# Predictions of a model fitted to DFT (not first-principles results)

formula  symmetry  method  E_vac − E_VBM [eV]
(001)-oriented Ga3Rh5O12 surface  C2/c, #15  ML-r2SCAN  5.32